Estimates from a network trained on simulations for real and hypothetical materials:

[ML-r2SCAN+rVV10 with HSE06 band edges] I4/mmm TiAl3(001) on I4/mmm SrO2(001) (remark: this method failed a lab check): p-type barrier height = 2.20 eV
[ML-r2SCAN+rVV10 with HSE06 band edges] tetragonal Pd4Se(001) contact to hexagonal perovskite Ba5Ta4O15(0001) (remark: this method failed a lab check): p-type barrier height = 3.52 eV
[ML-r2SCAN+rVV10 with HSE06 band edges] monoclinic Pd5B2(100) contact to monoclinic V2Se9(110) (remark: this method failed a lab check): p-type barrier height = 0.67 eV
[ML-r2SCAN+rVV10 with HSE06 band edges] hexagonal chromium aluminum carbide (0001) contact to tetragonal Ca4Sb2O(001) (remark: this method failed a lab check): p-type barrier height = 1.38 eV
[ML-r2SCAN+rVV10 with HSE06 band edges] cubic FeCo(110) contact to cubic aluminum arsenide (110) (remark: this method failed a lab check): p-type barrier height = 1.39 eV
[ML-r2SCAN+rVV10 with HSE06 band edges] body-centered cubic tantalum(110) contact to cubic SiGe(110) (remark: this method failed a lab check): p-type barrier height = 0.37 eV
[ML-r2SCAN+rVV10 with HSE06 band edges] cubic LaRu2(110) contact to tetragonal copper gallium sulfide (110) (remark: this method failed a lab check): p-type barrier height = 1.15 eV
[ML-r2SCAN+rVV10 with HSE06 band edges] tetragonal Hf3Ge2(111) contact to tetragonal AgYTe2(001) (remark: this method failed a lab check): p-type barrier height = 0.95 eV
[ML-r2SCAN+rVV10 with HSE06 band edges] cubic SrPd2(110) contact to MgAgAs-type HoAuSn(110) (remark: this method failed a lab check; 4f levels left out): p-type barrier height = -0.17 eV
[ML-r2SCAN+rVV10 with HSE06 band edges] cubic hafnium nitride (100) contact to rhombohedral NaInS2(10-14) (remark: this method failed a lab check): p-type barrier height = 2.63 eV
[ML-r2SCAN+rVV10 with HSE06 band edges] face-centered cubic aluminum(110) contact to rhombohedral thallium bismuth sulfide (10-14) (remark: this method failed a lab check): p-type barrier height = 0.82 eV
[ML-r2SCAN+rVV10 with HSE06 band edges] cubic FeCo(110) contact to antifluorite sodium oxide (111) (remark: this method failed a lab check): p-type barrier height = 1.02 eV